# Learned estimates of DFT results for possibly hypothetical materials (not first-principles results)

With ML-r²SCAN, we obtain for Cs3Al2IrF9 (space group R3m) an effective hole mass of 16.6 m_e. With ML-r²SCAN+U, we obtain for RuMn(PO4)2 (space group R3) an effective hole mass of 6.7 m_e. Calculations on NaZn2PH2 (space group P2_1/m) with ML-r²SCAN yield an effective hole mass of 0.78 m_e. Calculations on Tl2PHF8 (space group Immm) with ML-r²SCAN yield an effective hole mass of 2.03 m_e. Calculations on Na3Ce5Tl2S10 (space group P312) with ML-r²SCAN yield an effective hole mass of 45 m_e. With ML-r²SCAN+rVV10, we obtain for NaInAs (space group C2/m) an effective hole mass of 0.51 m_e. With ML-r²SCAN, we obtain for K2Ca3Ge3O10 (space group C2/c) an effective hole mass of 7.4 m_e. Calculations on Na3CaCe2TlI6Br6 (space group P2_1/c) with ML-r²SCAN+U yield an effective hole mass of 21.4 m_e.